A fitted model's guesses for materials that may not exist (not simulated directly):

[ML-r2SCAN+rVV10] Cs2TiBe8Te7Se4 in C2/c (remark: without LO-TO splitting): highest zone-center phonon frequency = 577 cm-1
[ML-r2SCAN meta-GGA] RbBaPbI4Br in P21/c: hole mass = 1.5 m_e
[ML-r2SCAN+rVV10 with HSE06 band edges] monolayer TiS3 on TiN(110) (remark: this method failed a lab check): electron barrier = 0.2 eV
[ML-r2SCAN meta-GGA] interface between CoZr and zirconia (remark: a learned potential made the glass; this method failed a lab check): effective work function = 3.7 eV
[ML-r2SCAN meta-GGA] InNiAlN in P4/nmm: formation energy = -0.5 eV/atom
[ML-r2SCAN with HSE06 band edges] Mg3BeSe4 in P-43m, Mg_{Be}, in the growth that favours it most (remark: further charges may be stable): formation energy with Fermi level in mid gap = -0.1 eV
[ML-HSE06 hybrid DFT] SrCuScS3 in C2/m: estimated band gap = 1.3 eV
[ML-r2SCAN meta-GGA] Th2Ca7Al3 in P2/m: phonon-limited resistivity at 300 K = 105 μΩ cm
[ML-r2SCAN meta-GGA] largely disordered Rh3Tc on amorphous Al2O3 (remark: a learned potential made the glass): unrelaxed work of separation = 1.6 J/m²
[ML-r2SCAN meta-GGA] YReCoSi2 in P4/nmm, V_{Re}^{0}, Re-rich: formation energy = 1.9 eV
[ML-r2SCAN meta-GGA] Y4Zn2Cd3Se11 in I-4m2: static dielectric constant = 14
[ML-r2SCAN+rVV10 with HSE06 band edges] cubic ScPd3(110) on top of rhombohedral magnesium titanate (01-12) (remark: this method failed a lab check): electron barrier = 1.2 eV
[ML-r2SCAN+rVV10] R-3m PdCoO2(01-15) on P-3m1 AgScSe2(10-12) (remark: this method failed a lab check): work of separation = 1.7 J/m²
[ML-r2SCAN+rVV10] a-S-Se-As (17 at.% Se and 3 at.% As, balance S) (remark: a learned potential made the glass): density = 2.4 g/cm³
[an ML model of a dielectric-dependent hybrid + spin-orbit coupling] junction between β-Al0.75Ga1.25O3 and β-Al1.5In0.25Ga0.25O3 (substrate: β-Al1.25Ga0.75O3(−201)) (remark: this method failed a lab check): electron barrier from the first layer into the second = 0.4 eV
[ML-r2SCAN+rVV10] F-43m CdS(100) on P213 ZrOS(100), fit 2 (remark: this method failed a lab check): work of separation = 1.6 J/m²
[ML-r2SCAN meta-GGA] Sc2Ag21As3S3O18 in P-1 (remark: without LO-TO splitting): highest zone-center phonon frequency = 866 cm-1
[ML-r2SCAN meta-GGA] Fe3RhSe6 in R3: shear modulus = 36 GPa
[ML-HSE06 with spin-orbit coupling where it matters, over all directions] AsSb3F20 in C2: mean electron effective mass = 1.0 m_e
[ML-r2SCAN meta-GGA] amorphous indium aluminum gallium hafnium oxide (In0.56Al0.18Ga0.14Hf0.12O1.56) (remark: a learned potential made the glass): static dielectric constant = 15
[ML-RPBE] (0001)-oriented Zn3Ga2 surface in R-3m: adsorption energy of N by RPBE = 1.1 eV
[ML-r2SCAN+rVV10] BaUS3 in Pna2_1: formation energy = -2.1 eV/atom
[ML-DFT-LDA] (110)-oriented SbPd2Al surface in Fm-3m: work function = 4.8 eV
[ML-r2SCAN meta-GGA] Ag3Co in Pmmn: phonon-limited resistivity at 300 K = 7 μΩ cm
[ML-HSE06 hybrid DFT] ordered Mg0.5Zn0.5Al2S4 in F-43m: estimated band gap = 3.4 eV
[ML-r2SCAN meta-GGA] (10-1)-oriented MnVS3 surface in P2_1/m: work function = 5.5 eV
[ML-HSE06 with spin-orbit coupling where it matters, averaged at 300 K, over all directions] Ga12Hg3As4P8S3 in R3m: mean hole mass in HSE06 = 0.5 mₑ
[ML-r2SCAN+rVV10 with HSE06 band edges] P-3m1 CaZn2As2(0001) on Fm-3m CaF2(111): valence offset (film less substrate) = 6.2 eV
[ML-HSE06 hybrid DFT] (010)-oriented magnesium molybdate surface in P2/c, from the bulk band edges: ionization energy = 7.9 eV
[ML-PBEsol+U] Mn4As2P6O25 in Pm (remark: without LO-TO splitting): highest zone-center phonon frequency = 1221 cm-1
[ML-r2SCAN+rVV10] chalcopyrite Ga0.5Al0.5P: mean linear thermal expansion at 300 K = 4 ppm/K
[ML-r2SCAN meta-GGA] Gd3Si5 on top of N-terminated diamond(001): interface energy = 2.0 J/m²